Estimated by a model fitted to DFT

We ran surrogate HSE06 on an interstitial C atom directly beside a single Ga interstitial in β-Ga2O3 and found that its complex binding energy, C_i(+2) + Ga_i(+3) → C_i–Ga_i(+5) is -1.49 eV.